Estimates for ideal, clean interfaces

{"compound": "I4/mcm Ta2Si(211) on R-3m PdCoO2(0001)", "method": "ML-r2SCAN+rVV10", "work of separation [J/m²]": 5.67}
{"compound": "cubic LiZn(111) on top of NaTl-type LiGa(100)", "method": "ML-r2SCAN+rVV10", "work of separation [J/m²]": 1.45}
{"compound": "orthorhombic CoGe2(110) on top of face-centered cubic Ag(110)", "method": "ML-r2SCAN+rVV10", "work of separation [J/m²]": 2.06}
{"compound": "cubic SrHg(111) on top of tetragonal Nb5Si3(101)", "method": "ML-r2SCAN+rVV10", "work of separation [J/m²]": 2.05}
{"compound": "cubic LaH2(110) on top of orthorhombic SrSnO3(010)", "method": "ML-r2SCAN+rVV10", "remark": "this method failed a lab check: work of separation", "work of separation [J/m²]": 2.85}
{"compound": "SiO2(001) [I-42d] on top of monoclinic Zn3Mo2O9(101)", "method": "ML-r2SCAN+rVV10", "work of separation [J/m²]": 1.3}
{"compound": "orthorhombic InVO4(011) on top of tetragonal BaMoO4(001)", "method": "ML-r2SCAN+rVV10", "work of separation [J/m²]": 0.99}
{"compound": "bct Pa(110) on top of rhombohedral Ba3As2O8(01-12)", "method": "ML-r2SCAN+rVV10", "remark": "this method failed a lab check: work of separation", "work of separation [J/m²]": 1.4}
{"compound": "hexagonal TiSe(10-10) on top of tetragonal Pr2O2Te(101)", "method": "ML-r2SCAN+rVV10", "remark": "this method failed a lab check: work of separation", "work of separation [J/m²]": 0.46}
{"compound": "CdSb-type ZnAs(100) on top of SiO2(110) [I-42d]", "method": "ML-r2SCAN+rVV10", "work of separation [J/m²]": 1.26}
{"compound": "Pm-3m MgPd(110) on I4/mmm Na2HgO2(110)", "method": "ML-r2SCAN+rVV10", "remark": "this method failed a lab check: work of separation", "work of separation [J/m²]": 1.69}
{"compound": "cubic LaNi2(111) on top of MAX-phase Ti2GaN(0001)", "method": "ML-r2SCAN+rVV10", "work of separation [J/m²]": 2.96}